Surrogate-model predictions for materials that may not exist

The (210) surface of cubic MgPdSe (No. 216) was studied in ML-BEEF-vdW, on RPBE's structures, where its energy of adsorption Ead of hydrogen at the BEEF-vdW level equals 0.0 eV. the La₀.₅Y₀.₅Al₀.₇₅In₀.₂₅O₃/KₓAg₁₋ₓSbO₃ (x = 0.5) heterojunction, (001) orientation, at the in-plane lattice constant of Ba₀.₅Sr₀.₅Sn₀.₂₅Ge₀.₇₅O₃ was studied in an ML model of a dielectric-dependent hybrid + spin-orbit coupling (remark: this method failed a lab check), where its conduction band discontinuity ΔEc (positive if higher in K₀.₅Ag₀.₅SbO₃) equals -4.0 eV. monoclinic Ge₃Te₅S (No. 14) was studied in ML-G0W0 with spin-orbit coupling, where its predicted bandgap equals 1.0 eV. Within ML-DFT (r2SCAN), Al4Zn2CuSn (C2/c) is found to have a bulk modulus of 83 GPa.